These calculated values have been blurred a little, so none is exact.

The entry for Al in place of Ge or Si at the interface of Si0.5Ge0.5 on Si(110) (1.19×10¹⁴ per cm²) (remark: the alloy is an ordered stand-in) records the approximate DFT (r2SCAN) E(impurity in Si<sub>0.5</sub>Ge<sub>0.5</sub>) − E(impurity in Si) as about -0.3 eV.
When Ge<sub>i</sub> migration in zinc-blende BN (F-43m, charge state +2) is treated with approximate hybrid DFT (HSE06), the 3D migration barrier is about 5.1 eV.
Approximate hybrid DFT (HSE06) puts the E<sub>mig</sub> along [0 0 1] for Li migration by the interstitial mechanism in AlN (P63mc, wurtzite, charge +1) at about 1.44 eV.
Note that the approximate hybrid DFT (HSE06) association energy (energy cost of separating the pair) for neutral defects for yttrium on the zirconium site adjacent to yttrium on the zirconium site in zircon (ZrSiO<sub>4</sub>) is about 0.50 eV.
As for monolayer InSe/WSi<sub>2</sub>(110) (remark: the sheet didn't stay whole), the unrelaxed work of separation W<sub>sep</sub> with approximate r2SCAN+rVV10 comes out at 1.23 J m⁻².
With exchange and correlation described by approximate r2SCAN+rVV10 with HSE06 band edges, the barrier height Φ<sub>Bn</sub> for In(101) on InTaO4(−111) (wolframite structure) is 2.1 eV.
